Estimates, from a fitted model

# ML-estimated thermal conductivity k [W/(m K)]
RuSbSc: 14.1
Ca₀.₅Ba₀.₅Cl₂: 1.23
LaMnBi: 1.84
Cl₁₂S₂Zr: 1.02
AsCl₃O: 1.15
ZrC₀.₇₇₉N₀.₀₄₁: 23.2
CeCo₄Ge₁₂: 8.4
Sr10Sb2Sn6O27: 2.21